Estimates from a network trained on simulations for materials that may not exist (not calculations).

We ran ML-r2SCAN + spin-orbit coupling on Sn14H7N4O12Rb [P-1, triclinic] and found that its valence spin splitting coefficient α is 0.0000 eV Å.
We ran ML-r2SCAN + spin-orbit coupling on AlAgGeTe4 [I-4, tetragonal] and found that its valence spin splitting coefficient α is 0.1799 eV Å.
We ran ML-r2SCAN + spin-orbit coupling on WPa4Sr7F44 [P1, triclinic] and found that its valence spin splitting coefficient α is 0.0747 eV Å.
We ran ML-r2SCAN + spin-orbit coupling on C8H12SrCl2N6O6 [P-1, triclinic] and found that its valence spin splitting coefficient α is 0.0000 eV Å.
When Na7S2I2Cl [I4/mmm, tetragonal] is calculated with ML-r2SCAN + spin-orbit coupling, the valence spin splitting coefficient α is 0.0000 eV Å.
When Ga10H18O4Sn2 [P-1, triclinic] is calculated with ML-r2SCAN + spin-orbit coupling, the valence spin splitting coefficient α is 0.0000 eV Å.
When Au2PdF12 [C2/c, monoclinic] is calculated with ML-r2SCAN + spin-orbit coupling, the valence spin splitting coefficient α is 0.0000 eV Å.
We ran ML-r2SCAN + spin-orbit coupling on TaSeO3F [P21/m, monoclinic] and found that its valence spin splitting coefficient α is 0.0000 eV Å.
We ran ML-r2SCAN + spin-orbit coupling on Lu5TlS8 [C2/m, monoclinic] and found that its valence spin splitting coefficient α is 0.0000 eV Å.
We ran ML-r2SCAN + spin-orbit coupling on Nb3Gd3SiSb9O24 [R-3, rhombohedral] and found that its valence spin splitting coefficient α is 0.0000 eV Å.
We ran ML-r2SCAN + spin-orbit coupling on SnIrTe [P21] and found that its valence spin splitting coefficient α is 0.5392 eV Å.
When CuLaTeS [R-3m, rhombohedral] is calculated with ML-r2SCAN + spin-orbit coupling, the valence spin splitting coefficient α is 0.0000 eV Å.
We ran ML-r2SCAN + spin-orbit coupling on CuAg2RbS2 [C2/m, monoclinic] and found that its valence spin splitting coefficient α is 0.0000 eV Å.
When Na2SbAsSe4 [P2/m, monoclinic] is calculated with ML-r2SCAN + spin-orbit coupling, the valence spin splitting coefficient α is 0.0000 eV Å.
When Mo2TbCsO8 [Pccm, orthorhombic] is calculated with ML-r2SCAN + spin-orbit coupling, the valence spin splitting coefficient α is 0.0000 eV Å.
When Au3Rb2FrAs2 [R-3m, rhombohedral] is calculated with ML-r2SCAN + spin-orbit coupling, the valence spin splitting coefficient α is 0.0000 eV Å.